# Values estimated by a neural network for materials that may not exist (not calculations)

| formula | method | remark | estimated band gap including tail states [eV] |
|---|---|---|---|
| amorphous Y57Al22Sb14Sr7 oxide | ML-HSE | a learned potential made the glass | 4.67 |